# Machine-learning estimates for possibly hypothetical materials

1. Al0.75Ga0.25As0.0625Sb0.9375/In0.25Al0.75As0.625Sb0.375 interface (substrate: InAs(110)): ML-HSE06 + spin-orbit coupling (remark: this method failed a lab check) valence band offset of the first layer with respect to the second layer 0.25 eV
2. MgS0.3125Te0.6875/Al0.6875Ga0.3125As interface (substrate: GaAs(001)): ML-HSE06 + spin-orbit coupling (remark: this method failed a lab check) valence band offset of the first layer with respect to the second layer -0.17 eV
3. In0.75Al0.25As0.3125P0.125Sb0.5625/Hg0.125Mg0.875Te interface (substrate: CdSe0.0625Te0.9375(110)): ML-HSE06 + spin-orbit coupling (remark: this method failed a lab check) valence band offset of the first layer with respect to the second layer 1.05 eV
4. In0.5Ga0.5P/In0.75Al0.25P on GaSb(001): ML-HSE06 + spin-orbit coupling (remark: this method failed a lab check) valence band offset of the first layer with respect to the second layer 0.22 eV
5. In0.75Al0.0625Ga0.1875As/In0.1875Al0.8125As0.125Sb0.875 interface (substrate: InAs(001)): ML-HSE06 + spin-orbit coupling (remark: this method failed a lab check) valence band offset of the first layer with respect to the second layer -0.24 eV
6. Al0.75Ga0.25Sb/InP0.625Sb0.375 on GaSb(110): ML-HSE06 + spin-orbit coupling (remark: this method failed a lab check) valence band offset of the first layer with respect to the second layer 0.14 eV
7. InAs/AlAs0.75Sb0.25 on InP(001): ML-HSE06 + spin-orbit coupling (remark: this method failed a lab check) valence band offset of the first layer with respect to the second layer 0.30 eV
8. Zn0.0625Cd0.9375Te/Hg0.3125Mg0.6875Se0.3125Te0.6875 interface (substrate: CdTe(001)): ML-HSE06 + spin-orbit coupling (remark: this method failed a lab check) valence band offset of the first layer with respect to the second layer 0.29 eV
9. Zn0.4375Cd0.5625Se/In0.3125Ga0.6875P interface (substrate: Zn0.5Cd0.5Se(001)): ML-HSE06 + spin-orbit coupling (remark: this method failed a lab check) valence band offset of the first layer with respect to the second layer -0.57 eV
10. InAs0.125P0.875/MgS on InP(001): ML-HSE06 + spin-orbit coupling (remark: this method failed a lab check) valence band offset of the first layer with respect to the second layer 1.90 eV
11. InAs0.1875P0.8125/AlAs interface (substrate: GaAs(110)): ML-HSE06 + spin-orbit coupling (remark: this method failed a lab check) valence band offset of the first layer with respect to the second layer 0.46 eV
12. In0.8125Al0.1875P/AlAs0.5625P0.4375 on AlAs0.5P0.5(001): ML-HSE06 + spin-orbit coupling (remark: this method failed a lab check) valence band offset of the first layer with respect to the second layer 0.34 eV
13. In0.125Ga0.875As0.6875P0.3125/Al0.75Ga0.25As0.625P0.375 interface (substrate: AlAs0.625Sb0.375(110)): ML-HSE06 + spin-orbit coupling (remark: this method failed a lab check) valence band offset of the first layer with respect to the second layer 0.39 eV
14. AlP/Al0.625Ga0.375As0.25P0.75 interface (substrate: GaP0.9375Sb0.0625(001)): ML-HSE06 + spin-orbit coupling (remark: this method failed a lab check) valence band offset of the first layer with respect to the second layer -0.42 eV
15. In0.875Ga0.125P/GaAs interface (substrate: GaAs(110)): ML-HSE06 + spin-orbit coupling (remark: this method failed a lab check) valence band offset of the first layer with respect to the second layer -0.27 eV
16. In0.125Ga0.875As0.125Sb0.875/In0.125Al0.625Ga0.25Sb interface (substrate: InAs(110)): ML-HSE06 + spin-orbit coupling (remark: this method failed a lab check) valence band offset of the first layer with respect to the second layer 0.16 eV
17. GaSb/Zn0.4375Mg0.5625Se interface (substrate: Zn0.625Cd0.375Se(001)): ML-HSE06 + spin-orbit coupling (remark: this method failed a lab check) valence band offset of the first layer with respect to the second layer 2.32 eV
18. Hg0.5Zn0.5S/In0.5625Al0.4375As interface (substrate: Ge(110)): ML-HSE06 + spin-orbit coupling (remark: this method failed a lab check) valence band offset of the first layer with respect to the second layer -1.03 eV
19. Hg0.6875Zn0.1875Cd0.125S0.0625Te0.9375/Zn0.0625Cd0.9375Te on CdTe(001): ML-HSE06 + spin-orbit coupling (remark: this method failed a lab check) valence band offset of the first layer with respect to the second layer 0.34 eV
20. In0.0625Al0.9375P/In0.125Ga0.875As0.6875P0.3125 interface (substrate: GaAs(001)): ML-HSE06 + spin-orbit coupling (remark: this method failed a lab check) valence band offset of the first layer with respect to the second layer -0.77 eV
21. In0.4375Ga0.5625As0.25Sb0.75/GaP0.125Sb0.875 interface (substrate: GaSb(001)): ML-HSE06 + spin-orbit coupling (remark: this method failed a lab check) valence band offset of the first layer with respect to the second layer -0.01 eV
22. In0.25Al0.75As0.3125Sb0.6875/Zn0.5Cd0.5S0.125Se0.4375Te0.4375 interface (substrate: InAs(001)): ML-HSE06 + spin-orbit coupling (remark: this method failed a lab check) valence band offset of the first layer with respect to the second layer 0.66 eV
23. In0.1875Al0.8125As/In0.4375Al0.5625As0.75P0.25 interface (substrate: InAs(001)): ML-HSE06 + spin-orbit coupling (remark: this method failed a lab check) valence band offset of the first layer with respect to the second layer 0.01 eV
24. AlAs0.8125P0.1875/Si0.03125Ge0.96875 interface (substrate: Si0.25Ge0.75(001)): ML-HSE06 + spin-orbit coupling (remark: this method failed a lab check) valence band offset of the first layer with respect to the second layer -1.31 eV
25. Hg0.3125Cd0.4375Mg0.25S/In0.375Ga0.625As interface (substrate: InP(110)): ML-HSE06 + spin-orbit coupling (remark: this method failed a lab check) valence band offset of the first layer with respect to the second layer -1.31 eV
26. Al0.3125Ga0.6875As/In0.25Ga0.75P on GaAs(001): ML-HSE06 + spin-orbit coupling (remark: this method failed a lab check) valence band offset of the first layer with respect to the second layer 0.21 eV
27. Hg0.25Mg0.75S0.75Te0.25/Zn0.25Mg0.75Se interface (substrate: In0.375Al0.625Sb(001)): ML-HSE06 + spin-orbit coupling (remark: this method failed a lab check) valence band offset of the first layer with respect to the second layer 0.38 eV
28. In0.5Ga0.5As0.875Sb0.125/InAs interface (substrate: InAs(001)): ML-HSE06 + spin-orbit coupling (remark: this method failed a lab check) valence band offset of the first layer with respect to the second layer 0.24 eV
29. MgS0.375Se0.625/InAs0.125P0.875 interface (substrate: InP(001)): ML-HSE06 + spin-orbit coupling (remark: this method failed a lab check) valence band offset of the first layer with respect to the second layer -1.54 eV
30. InP/In0.25Ga0.75As0.875Sb0.125 on In0.8125Al0.1875As(001): ML-HSE06 + spin-orbit coupling (remark: this method failed a lab check) valence band offset of the first layer with respect to the second layer -0.60 eV
31. Si0.40625Ge0.59375/Ge0.9375Sn0.0625 on Si0.5Ge0.5(001): ML-HSE06 + spin-orbit coupling (remark: this method failed a lab check) valence band offset of the first layer with respect to the second layer -0.57 eV
32. Si0.1875Ge0.8125/Si0.78125Ge0.21875 interface (substrate: Si(001)): ML-HSE06 + spin-orbit coupling (remark: this method failed a lab check) valence band offset of the first layer with respect to the second layer 0.62 eV